Estimates, from a fitted model

For each compound: ML-estimated highest zone-center phonon frequency [cm⁻¹]; ML-estimated Debye temperature θ_D [K]; ML-estimated melting temperature T_m [K]; ML-estimated total thermal conductivity [W m⁻¹ K⁻¹]; ML-estimated modulus of rigidity [GPa]
Al2Si2O7 | 1156 810 1817 9.7 90
Lu3ONSe2 | 578 260 2038 2.57 47
GaInCl6 | 379 160 482 1.26 6.7
SnCdAg2Te4 | 184 160 923 1.03 14
SeBr2 | 274 120 384 1.05 5.8
BaNb5O8 | 668 500 2158 11.3 100
Sc0.7Er0.3 | 205 260 1627 11.0 30
YLu3(BO3)4 | 1332 490 1920 4.54 69
GaPrSrO4 | 656 460 1878 2.74 71
InP0.88Sb0.12 | 324 280 1171 12.1 32
EuS0.95Se0.05 | 200 270 2238 2.94 36
AlTlCl4 | 462 140 495 0.62 5.5
Mg2As1.9P0.1O7 | 1060 540 1448 4.78 54
Pt(InO2)2 | 666 340 1773 6.5 58
Sm6Si7O23 | 1041 460 1768 1.86 56
MgVNF4 | 941 440 1068 2.71 36
Sr2LiIO6 | 743 410 1618 1.84 49
PdRb2Cl4 [P4/mmm] | 328 160 751 1.15 7.4
Ni2As1.8P0.2O7 | 999 500 1489 4.76 57
Ca2AlCuF9 | 671 450 1244 2.18 34
Fe0.2Co0.8Sb2O4 [P42/mbc] | 724 250 1088 2.42 20
ZnKH3 | 1562 310 589 2.79 14
CaIr0.44Pt0.56O3 | 675 380 1712 4.57 64
RuRb4O4 | 652 210 1056 1.30 14